# ML estimates for possibly hypothetical materials (not calculations)

ML-r2SCAN+rVV10 gives amorphous Lu₂O₃-doped P₂O₅ (22 mol% Lu₂O₃) (remark: a learned potential made the glass) a density of 3.5 g/cm³.
ML-HSE06 gives the (110) surface of Mg31ZnO32 [Pm-3m] (from the bulk band edges) an ionization potential of 6.2 eV.
ML-r2SCAN gives YB₁₂/InAlP₂(001) an interface energy of 1.3 J/m².
ML-r2SCAN gives triclinic TaMoIn [P-1, no. 2] an estimated band gap of 0.0 eV.
ML-r2SCAN+rVV10 predicts that TiN(001) bonded to antifluorite-type Na₂O(111) (remark: this method failed a lab check) has a work of separation of 0.6 J/m².
ML-r2SCAN predicts that tetragonal NaGaO₂ (sodium metagallate) [I-42d, no. 122] has a hole mass of 2.6 m_e.
ML-r2SCAN+rVV10 with HSE06 band edges predicts that Al(111) bonded to orthorhombic perovskite-type CaSnO₃(001) has an electron barrier of 0.2 eV.
ML-r2SCAN predicts that the rhombohedral CaPa₂CO₄ (01-12) surface [R-3m, no. 166] has an adsorption energy of O by r2SCAN of -0.6 eV.